P3m1 CuScS₂(11-20)/F-43m indium arsenide (110) heterointerface by ML-r²SCAN+rVV10 with HSE06 band edges -> band offset VBM(CuScS₂) − VBM(InAs) -0.3 eV
hexagonal In₂₁Si₃P₃N₂₂ (P6₃) by ML-DFT (r2SCAN) -> ε∞ (r2SCAN) 7.3
Ca (Fm-3m), dilute Y solute by ML-DFT (r2SCAN) -> solution energy relative to the elemental solute 0.7 eV
RhTiRuSe4 (Cm) by ML-r²SCAN+rVV10 -> Drude plasma energy ħΩ_p 2.3 eV
monoclinic Sr₃TeO₆ (P2₁/c) by ML-r²SCAN, quasi-harmonic to first order -> r2SCAN-calculated average linear thermal expansivity at room temperature 9 ppm/°C
CsBa2NpO5 (Immm) by ML-DFT (r2SCAN) -> effective mass (holes) 17 mₑ
amorphous Ge₂₅Si₁₃As₈S₅₄ by an ML model of a learned potential -> mass density (ρ) 2.7 g cm⁻³
Fm-3m PrH2(111) on Fm-3m Rh2P(100) by ML-r²SCAN+rVV10 (remark: this method failed a lab check) -> ideal work of separation 3.1 J m-2
monoclinic SrZrTa₂Pd₄Sb₄ (C2), temperature: 300 by ML-DFT (r2SCAN) -> directionally averaged lattice thermal conductivity κl at room temperature for a monoisotopic composition (Peierls–Boltzmann equation, r2SCAN) 4 W/(m K)
Pm-3m ruthenium aluminide (100) grown on P6₃/mmc SrCuAs(10-12), fit 2 by ML-r²SCAN+rVV10 (remark: this method failed a lab check) -> ideal work of separation 3.1 J m-2
Rh (Fm-3m), dilute Pt solute by ML-DFT (r2SCAN) -> solution energy relative to the elemental solute -0.1 eV
tetragonal ScNiSe (P4/nmm) by ML-DFT (r2SCAN) -> electron-phonon resistivity at 300 K 62 μΩ·cm
amorphous As₁₇P₁₂Se₆₂S₉ by an ML model of a learned potential -> mass density (ρ) 3.9 g cm⁻³
junction between InₓGa₁₋ₓAs (x = 0.5) and MgSe₁₋ₓTeₓ (x = 0.3125) on a (110) AlSb substrate by ML-HSE06 + spin-orbit coupling (remark: this method failed a lab check) -> band offset CBM(MgSe₀.₆₈₇₅Te₀.₃₁₂₅) − CBM(In₀.₅Ga₀.₅As) 1.5 eV
YNi on an InGaAs₂(001) substrate by ML-DFT (r2SCAN) -> interfacial energy γ -1.4 J m-2
K2Mg2(SO4)3 (P213), (100) surface by ML-DFT (r2SCAN) -> ionization potential (IP) 6.6 eV
amorphous In₂₄Ge₂₀Se₅₆ by ML-DFT (r2SCAN) (remark: a learned potential made the glass) -> static dielectric constant 19
PtPb₄ on a CdZnTe₂(110) substrate by ML-DFT (r2SCAN) -> interfacial energy γ 0.4 J m-2
rhombohedral ZnPtO₂ (R-3m), pair of Zn_Pt and Pt_Zn antisite defects, charge: 0 by ML-r²SCAN+U -> formation energy of a close antisite pair 0.9 eV
amorphous 56.6SiO₂·15.1Al₂O₃·10.7B₂O₃·17.6TiO₂ by ML-r²SCAN+rVV10 (remark: a learned potential made the glass) -> Young's modulus 68 GPa
Fe5Rh3 (Cmmm) by ML-DFT (r2SCAN) -> Drude plasma energy ħΩ_p 5.1 eV
Cr₆₉Ga₁₁B₂₀ glass by ML-DFT (r2SCAN) (remark: a learned potential made the glass) -> mass density (ρ) 6.6 g cm⁻³
K on AlGaN2(000-1) by ML-DFT (r2SCAN) -> interfacial energy γ 1.9 J m-2
Ca3La6V3W3N17 (Cmmm) by ML-DFT (r2SCAN) -> ΔEf -1.3 eV/atom
monoclinic SrGa₂SnSe₆(131) surface (C2/m) by ML-DFT (r2SCAN) -> ionization potential (IP) 5.8 eV
orthorhombic BaSi₂O₅, F substitutional on O, under the most favorable growth conditions for the defect by ML-r²SCAN with HSE06 band edges (remark: further charges may be stable) -> ΔHf (EF = E_VBM + Eg/2) 0.1 eV
titanium monosilicide (001) with a titanium nitride (001) overlayer by ML-r²SCAN+rVV10 (remark: this method failed a lab check) -> ideal work of separation 1.7 J m-2
rhombohedral TiSnSi₂Se₆ (R3) by ML-r²SCANh -> ΔEf -0.7 eV/atom
junction between In₀.₅Al₀.₁₂₅Ga₀.₃₇₅As and InₓGa₁₋ₓAs (x = 0.3125) on a (001) InP substrate by ML-HSE06 + spin-orbit coupling (remark: this method failed a lab check) -> band offset CBM(In₀.₃₁₂₅Ga₀.₆₈₇₅As) − CBM(In₀.₅Al₀.₁₂₅Ga₀.₃₇₅As) -0.1 eV
triclinic Ra₃LaLu₃O₉ (P-1) by ML-r²SCAN0 -> high-frequency dielectric constant ε∞ 3.7
zinc oxide (10−10) with a nickel(001) overlayer by ML-r²SCAN+rVV10 with HSE06 band edges -> n-type Schottky barrier height 0.2 eV
In6CuAgSb4Te4 (Imma), neutral Te vacancy, Te-rich by ML-r²SCAN+rVV10 -> energy of formation 2.1 eV